compound & symmetry & system & functional & remark & formation energy with Fermi level in mid gap [eV] \\
\hline
Au2Al2Te3S & C2 & Te on S's site, in the growth that favours it most & ML-r2SCAN+rVV10 with HSE06 band edges & further charges may be stable & -0.1 \\
Ca$_4$MgGe$_2$N$_6$ & Fddd & point defect Va$_{Mg}$, in the growth that favours it most & ML-r2SCAN with HSE06 band edges & further charges may be stable & 2.6 \\